# Predictions of a model fitted to DFT (not calculations)

Calculations on La2In2S6 (lanthanum indium sulfide) (P21/c, monoclinic) (at 300 K) with ML-r²SCAN yield an isotopically pure lattice thermal conductivity of 1.04 W/(m K). Calculations on S on Be's site in ZnBe3Se3S (Pmn21) (in the growth that favours it most) with ML-r2SCAN+rVV10 with HSE06 band edges (remark: further charges may be stable) yield a formation energy with Fermi level in mid gap of 2.73 eV. Calculations on the Pb2ZrTiO6(110) [perovskite (100)]/K2PtS2(011) heterojunction with ML-r2SCAN+rVV10 with HSE06 band edges yield a valence offset (film less substrate) of -1.26 eV. Calculations on InAs0.9375Sb0.0625/InP0.5Sb0.5 on InAs(001) with ML-HSE06+SOC (remark: this method failed a lab check) yield a hole barrier from the first layer into the second of -0.22 eV. Calculations on P63mc GaN(0001)A on Fm-3m Na2Se(110), fit 3 with ML-r2SCAN+rVV10 (remark: this method failed a lab check) yield a work of separation of 1.21 J/m². With ML-r2SCAN with HSE06's shift, we obtain for amorphous Zr69Pt20Ni11 oxide (remark: a learned potential made the glass; this method failed a lab check) an estimated Tauc gap of 4.24 eV. Calculations on the GaAs0.75Sb0.25/In0.375Al0.4375Ga0.1875P heterojunction on a (001) InP substrate with ML-HSE06+SOC (remark: this method failed a lab check) yield an electron barrier from the first layer into the second of 0.30 eV. Calculations on Sc2MoO6 (scandium molybdenum oxide) (I41/acd, tetragonal) (at 300 K) with ML-r²SCAN yield an isotopically pure lattice thermal conductivity of 3.09 W/(m K). With ML-r2SCAN with HSE06 band edges, we obtain for Ag on Al's site in Y4Al2O9 (P21/c) (in the growth that favours it most) (remark: further charges may be stable) a formation energy with Fermi level in mid gap of 1.98 eV. With ML-r²SCAN, we obtain for Ti3Pt5 on a CdTe(001) substrate an interface energy of 1.01 J/m². With ML-r2SCAN+U and HSE06, we obtain for CaMnO3 (calcium manganate) (R-3, rhombohedral) a static dielectric constant of 14.1. With ML-r²SCAN, we obtain for a-Ge54Sb4Se26Te16 (remark: a learned potential made the glass) a static dielectric constant of 25.6.